| Compound | Space group | Method | R2SCAN gap without the coupling [eV] |
|---|---|---|---|
| NaTlCa2I6 | R3 | ML-r2SCAN | 4.02 |
| SrLuCuSe2S | Cmcm | ML-r2SCAN | 1.36 |
| Rb2TiI2Br4 | I4/mmm | ML-r2SCAN | 1.36 |
| CsLaPbN2O8 | P-6c2 | ML-r2SCAN | 3.50 |